Neural-network predictions for possibly hypothetical materials

monoclinic AlAs5B8GaP5 in P21 was studied in ML-r2SCAN meta-GGA, where its high-frequency relative permittivity equals 9.8. Within ML-r2SCAN meta-GGA, monoclinic Na2O5Si2 in P21 is found to have a high-frequency relative permittivity of 2.28.